Machine-learning estimates, not calculations

We ran surrogate r²SCAN+rVV10 on RbAlF4(111)/TiO2(101) (P4_2/mnm) and found that its work of separation is 0.82 J m⁻².